MnGeTeO6 (space group P-31c) by ML-r2SCAN+U -> in-plane (ab) hole effective mass 11.1 m₀
Ba3U2VO9 (space group P-3m1) by ML-r2SCAN+U -> in-plane (ab) hole effective mass 5.7 m₀
Ba3Pr2SnGeCl10 (space group P-3) by ML-r2SCAN+rVV10 -> in-plane (ab) hole effective mass 2.97 m₀
Na2ZrBr5F (space group I4mm) by ML-r2SCAN+rVV10 -> in-plane (ab) hole effective mass 1.43 m₀
BaPb2(BO3)2 (space group P-3) by ML-r2SCAN+rVV10 -> in-plane (ab) hole effective mass 3.1 m₀
Ba3CaBeZn3H16O16 (space group I41/acd) by ML-DFT (r2SCAN) -> in-plane (ab) hole effective mass 8.0 m₀
NiSO4 (space group I-4) by ML-r2SCAN+U -> in-plane (ab) hole effective mass 5.7 m₀
RhO(OH) (space group R3m) by ML-r2SCAN+U+rVV10 -> in-plane (ab) hole effective mass 2.23 m₀
BaCa2Sb2 (space group P-3m1) by ML-r2SCAN+rVV10 -> in-plane (ab) hole effective mass 2.18 m₀
K3Pu2AgBr12 (space group I4/mmm) by ML-r2SCAN+rVV10 -> in-plane (ab) hole effective mass 4.2 m₀
Pb3Ga2Se2S4 (space group R-3m) by ML-r2SCAN+rVV10 -> in-plane (ab) hole effective mass 0.56 m₀
AgAlTe2 (space group I4/mcm) by ML-r2SCAN+rVV10 -> in-plane (ab) hole effective mass 0.51 m₀
ordered Na0.5Li0.5MgCl3 (space group R3) by ML-r2SCAN+U -> in-plane (ab) hole effective mass 6.5 m₀
Na2PuBr6 (space group P-31m) by ML-r2SCAN+rVV10 -> in-plane (ab) hole effective mass 4.7 m₀
Zn2TeS (space group P4/nmm) by ML-r2SCAN+rVV10 -> in-plane (ab) hole effective mass 0.38 m₀
CaCu2O6 (space group P-31m) by ML-DFT (r2SCAN) -> in-plane (ab) hole effective mass 3.3 m₀
Rb2TlVTe4 (space group I-42m) by ML-r2SCAN+rVV10 -> in-plane (ab) hole effective mass 0.89 m₀
SmNaS2 (space group P43212) by ML-DFT (r2SCAN) -> in-plane (ab) hole effective mass 1.66 m₀
Y4SnS7 (space group P-3m1) by ML-r2SCAN+rVV10 -> in-plane (ab) hole effective mass 1.03 m₀
GdScSe3 (space group R3m) by ML-r2SCAN+rVV10 -> in-plane (ab) hole effective mass 0.80 m₀
BaFeSn(NbO4)3 (space group R3c) by ML-r2SCAN+U -> in-plane (ab) hole effective mass 5.3 m₀
Rb3Am(AsO4)2 (space group P-3m1) by ML-DFT (r2SCAN) -> in-plane (ab) hole effective mass 18.7 m₀
RbTl(CrO4)2 (space group R-3) by ML-DFT (r2SCAN) -> in-plane (ab) hole effective mass 4.8 m₀
AlCrV2O8 (space group P4/nbm) by ML-r2SCAN+U -> in-plane (ab) hole effective mass 6.5 m₀